{"formula": "a-Sn0.67Ti0.22Ga0.11", "xc": "ML-r2SCAN+rVV10", "remark": "a learned potential made the glass", "mass density (ρ) [g cm⁻³]": 6.38}
{"formula": "melt-quenched amorphous Si0.56Zn0.32Al0.12O1.62", "xc": "ML-r2SCAN+rVV10", "remark": "a learned potential made the glass", "mass density (ρ) [g cm⁻³]": 3.09}
{"formula": "melt-quenched amorphous aluminum silicon oxynitride (Si/(Al+Si) = 0.24, N/(N+O) = 0.6)", "xc": "ML-r2SCAN+rVV10", "remark": "a learned potential made the glass", "mass density (ρ) [g cm⁻³]": 3.09}
{"formula": "melt-quenched amorphous Sn0.56Zn0.36In0.08Ox", "xc": "ML-r2SCAN+rVV10", "remark": "a learned potential made the glass", "mass density (ρ) [g cm⁻³]": 6.38}
{"formula": "amorphous Ta66Ti34 oxide", "xc": "ML-r2SCAN+rVV10", "remark": "a learned potential made the glass", "mass density (ρ) [g cm⁻³]": 6.57}
{"formula": "amorphous Al49B27Si16Zr8 oxide", "xc": "ML-r2SCAN+rVV10", "remark": "a learned potential made the glass", "mass density (ρ) [g cm⁻³]": 2.88}
{"formula": "melt-quenched amorphous Al0.64Ti0.26Ta0.1O1.73", "xc": "ML-r2SCAN+rVV10", "remark": "a learned potential made the glass", "mass density (ρ) [g cm⁻³]": 4.10}
{"formula": "melt-quenched amorphous La0.91Ti0.09O1.54", "xc": "ML-r2SCAN+rVV10", "remark": "a learned potential made the glass", "mass density (ρ) [g cm⁻³]": 6.08}